Crystal & Symmetry & Theory & Shear modulus G [GPa] \\
\hline
Pb3(SeO4)(PoO3)2 & P21 & ML-r²SCAN+rVV10 & 22 \\